Estimates, from a fitted model

For each compound: ML-estimated energy gap [electron volts]; ML-estimated Young's modulus [GPa]; ML-estimated average volume per atom [Å³]; ML-estimated enthalpy of formation from the elements [eV/atom]; ML-estimated melting point [K]
Tl0.8K0.2TaS3 is 1.02 46 24.1 -0.9 1200
Cs2Cd0.5Be0.5Ge3Se8 is 2.24 26 30.8 -0.73 910
Nd1.8La0.2Hf2O7 is 5.07 230 13.84 -3.8 2500
Sr3B50P8 is 2.90 370 9.53 -0.42 2500
GaKO3Zn is 4.07 90 14.27 -2.0 1500
Na2Ca3Mn2Zn6As8 is 0.83 78 21.0 -0.65 1300
Mg0.26Mn0.74GeN2 is 2.73 200 12.01 -0.50 1700
DySn2O4 is 2.42 71 16.52 -2.4 1400